Values estimated by a neural network for materials that may not exist:

Task: estimate the ML-r2SCAN meta-GGA result for Y$_3$Sc$_4$InGa$_6$N$_{14}$ (P-1, no. 2).
Answer: formation energy -1.2 eV per atom

Q: What does ML-r2SCAN meta-GGA give for Ta$_5$W$_{11}$ (P4/mmm, no. 123)?
A: The formation energy is -0.1 eV per atom.